1. La₂Au₃Sb in Fmmm: ML-r2SCAN shear modulus 28 GPa